Properties predicted by machine learning for possibly hypothetical materials:

A (001) slab of tetragonal barium calcium titanium nitride (BaCaTi2N4) (P4mm, no. 99) was studied in ML-DFT (r2SCAN), where its ionization potential (IP) equals 2.04 eV.

A (011) slab of monoclinic lanthanum zirconium protactinium oxide (LaZrPaO6) (Pm, no. 6) was studied in ML-r2SCAN+U, where its ionization potential (IP) equals 6.30 eV.